These calculated values have been blurred a little, so none is exact

Calculations on a scandium–scandium defect pair (Sc_{Al}–Sc_{Al}) in w-AlN with approximate DFT-HSE06 yield an E_bind for (Sc_{Al}–Sc_{Al})^- from Sc_{Al}^0 + Sc_{Al}^0 + e⁻ (isolated defects minus complex) of 0.32 eV.

With approximate DFT-HSE06, we obtain for a titanium–magnesium defect pair (Ti_{Si}–Mg_{Si}) in β-N4Si3 an E_bind for neutral defects (isolated defects minus complex) of 1.19 eV.